Estimates for ideal, clean interfaces

P63/mcm Sc5Ge3(10-10) on Pnma Pt3Ge2(001) by ML-predicted r²SCAN+rVV10 -> work of separation 3.41 J/m²
rhombohedral NaYS2 (0001)/tetragonal CuInSe2 (101) by ML-predicted r²SCAN+rVV10 -> work of separation 0.36 J/m²
rhombohedral MoB2 (10-14)/cubic HfRu (111) by ML-predicted r²SCAN+rVV10 -> work of separation 4.14 J/m²
Fd-3m ScNi2(110) on I-42d CuInS2(101) by ML-predicted r²SCAN+rVV10 (remark: this method failed a lab check: work of separation) -> work of separation 2.69 J/m²
cubic ScAuSn (100)/monoclinic TaON (11-1) by ML-predicted r²SCAN+rVV10 -> work of separation 1.46 J/m²
face-centered cubic Th (100)/trigonal SrMg2N2 (10-11) by ML-predicted r²SCAN+rVV10 (remark: this method failed a lab check: work of separation) -> work of separation 1.4 J/m²
hexagonal La (0001)/cubic SrO (100) by ML-predicted r²SCAN+rVV10 (remark: this method failed a lab check: work of separation) -> work of separation 0.9 J/m²
cubic Ir (111)/SnSe (100) (Pnma) by ML-predicted r²SCAN+rVV10 (remark: this method failed a lab check: work of separation) -> work of separation 1.75 J/m²
L12-ordered CuAu3 (100)/B2 NdHg (110) by ML-predicted r²SCAN+rVV10 -> work of separation 2.55 J/m²
cubic CoSi (110)/hexagonal CrSi2 (10-10) by ML-predicted r²SCAN+rVV10 (remark: this method failed a lab check: work of separation) -> work of separation 4.02 J/m²
R-3m PtCoO2(01-12) on F-43m GaAs(110) by ML-predicted r²SCAN+rVV10 (remark: this method failed a lab check: work of separation) -> work of separation 0.99 J/m²
P63/mmc Ti(0001) on Pnma CaSnO3(001) by ML-predicted r²SCAN+rVV10 (remark: this method failed a lab check: work of separation) -> work of separation 5.07 J/m²